Estimates from a network trained on simulations for materials that may not exist (not calculations).

GaCdAsSe (R3m, No. 160), As vacancy, under the most favorable growth conditions for the defect | ML-r2SCAN+rVV10 with HSE06 band edges (remark: further charges may be stable) | formation energy with Fermi level in mid gap 2.36 eV
Cd4HgS5 (I-4m2, No. 119), Cd-on-S antisite defect, under the most favorable growth conditions for the defect | ML-r2SCAN+rVV10 with HSE06 band edges (remark: further charges may be stable) | formation energy with Fermi level in mid gap 1.76 eV
Zr2ON2 (I4/mmm, No. 139), O vacancy, under the most favorable growth conditions for the defect | ML-r2SCAN with HSE06 band edges (remark: further charges may be stable) | formation energy with Fermi level in mid gap 1.79 eV
BeGeAs2 (I-42d), Al on Ge's site, in the growth that favours it most | ML-r2SCAN with HSE06 band edges (remark: further charges may be stable) | formation energy with Fermi level in mid gap -0.20 eV
K3CsS6 (P-4, No. 81), As-for-S substitution, under the most favorable growth conditions for the defect | ML-r2SCAN+rVV10 with HSE06 band edges (remark: further charges may be stable) | formation energy with Fermi level in mid gap 1.20 eV
InSr3As3 (P-1, No. 2), interstitial H, under the most favorable growth conditions for the defect | ML-r2SCAN+rVV10 with HSE06 band edges (remark: further charges may be stable) | formation energy with Fermi level in mid gap 1.15 eV
Y2O3 (Pnma, No. 62), N-for-O substitution, under the most favorable growth conditions for the defect | ML-r2SCAN with HSE06 band edges (remark: further charges may be stable) | formation energy with Fermi level in mid gap 1.62 eV
Sc2O3 (Pbcn, No. 60), interstitial O, under the most favorable growth conditions for the defect | ML-r2SCAN with HSE06 band edges (remark: further charges may be stable) | formation energy with Fermi level in mid gap 1.83 eV